Estimated by a model fitted to DFT

Q: What does surrogate r2SCAN+rVV10 give for Fm-3m PtIn2(110) on Pm-3m YAg(110)?
A: The work of separation is 2.37 J/m².

Task: estimate the surrogate r2SCAN+rVV10 result for Co₂Si(100) deposited on Lu₂Si₂O₇(110) (remark: this method failed a lab check: work of separation).
Answer: work of separation 1.69 J/m²

Q: What does surrogate r2SCAN+rVV10 give for Tc(0001) deposited on CaSO₄(010) (remark: this method failed a lab check: work of separation)?
A: The work of separation is 0.5 J/m².

Q: What does surrogate r2SCAN+rVV10 give for Re(101̄1) deposited on Zr₅Te₄(110)?
A: The work of separation is 2.16 J/m².

Task: estimate the surrogate r2SCAN+rVV10 result for Ru(101̄0) deposited on AuSn(101̄1).
Answer: work of separation 3.17 J/m²

Q: What does surrogate r2SCAN+rVV10 give for Pt₂Si(112) deposited on Ca₂SiO₄(100) (remark: this method failed a lab check: work of separation)?
A: The work of separation is 0.89 J/m².

Task: estimate the surrogate r2SCAN+rVV10 result for Pt₆Si₅(001) deposited on c-BN(110) (remark: this method failed a lab check: work of separation).
Answer: work of separation 1.26 J/m²

Task: estimate the surrogate r2SCAN+rVV10 result for Pm-3m YMg(110) on Fm-3m Pd(111).
Answer: work of separation 4.21 J/m²